Properties predicted by machine learning for possibly hypothetical materials (not first-principles results):

When amorphous BTmO3 on Ga2AsSb is calculated with ML-r2SCAN with hybrid band edges (remark: a learned potential made the glass; this method failed a lab check; 4f levels left out), the conduction band offset (insulator relative to the semiconductor) is 3.26 eV.
When amorphous Hf0.7Si0.3O1.45N0.36 on GaN is calculated with ML-r2SCAN with hybrid band edges (remark: a learned potential made the glass; this method failed a lab check), the conduction band offset (insulator relative to the semiconductor) is 1.93 eV.